Values estimated by a neural network for known or invented materials (not simulated directly):

Calculations on RbSO2Br in P2_1/m, no. 11 with ML-r2SCAN+rVV10 yield an energy offset between the first and second valence bands of 0.011 eV.

Calculations on C7H5AsSSe in P2_1/c, no. 14 with ML-r2SCAN+rVV10 yield an energy offset between the first and second valence bands of 0.000 eV.

Calculations on LaY2AlO6 in Cmc21 with ML-r2SCAN meta-GGA yield an energy offset between the first and second valence bands of 0.030 eV.

With ML-r2SCAN meta-GGA, we obtain for Rb2TiF6 in Fm-3m an energy offset between the first and second valence bands of 0.000 eV.

With ML-r2SCAN+rVV10, we obtain for Se11H16N4O in P-1, no. 2 an energy offset between the first and second valence bands of 0.059 eV.

With ML-r2SCAN meta-GGA, we obtain for Sr9Mg3FeGe3N13 in Pnna, no. 52 an energy offset between the first and second valence bands of 0.002 eV.

With ML-r2SCAN+rVV10, we obtain for (H5O2)2(SO4) in P-421c an energy offset between the first and second valence bands of 0.000 eV.

Calculations on Rb2ZrCl4Br2 in C2/m, no. 12 with ML-r2SCAN+rVV10 yield an energy offset between the first and second valence bands of 0.035 eV.